Approximate values from a learned model for known or invented materials

When a (001) slab of Ca3Ti2SbP2 (Cmcm, No. 63) is calculated with ML-r2SCAN, the *CO adsorption energy ΔE from r2SCAN is -1.81 eV.
We ran ML-r2SCAN on a (101) slab of KMg5As2Pt3 (I4/mcm, No. 140) and found that its *OOH adsorption energy ΔE from r2SCAN is 2.07 eV.